Estimates, from a fitted model

Each compound, then its ML-estimated fundamental gap [electron volts]
orthorhombic K2S2.92O0.08 (space group Cmc21) | 2.31
CuLa2KSe4 | 1.83
Mo3Al2NaO12 | 4.07
CuRb4Sb2Cl12 | 1.31
Ag2CdGeSe4 | 1.42
Bi1.23Sb0.77Te1.26Se1.74 | 0.23
tetragonal H6WN4 (space group P42/nmc) | 3.71
Na3TbB2O6 (space group P21/c) | 5.22
Al2Ti0.2Mo1.8O7 | 1.72
Al0.52Ga0.48P | 2.38
Mo0.28W0.72Se0.56S1.44 | 1.87
NaMg4AsP2 | 1.70
Mg0.2004Cd0.8016Te0.97Sb0.028 | 1.75
Sb6S1.84Se0.16O15 | 3.60
CdO0.9F0.1 | 2.72
RbCeTe2O6 | 2.83
Na4(HfSe5)3 | 1.74
monoclinic Ba2PSb0.7Bi0.3O5 (space group P21) | 2.74
Be2EuAs2 | 1.01
C0.97B0.03 | 3.87
orthorhombic Sr2Zn0.4Cd0.6S3 (space group Pnma) | 3.14
CsPbI1.99Br1.01 | 1.99
Al0.1Cr0.9F5 | 2.18
rubidium hexabromoplatinate(IV) | 1.81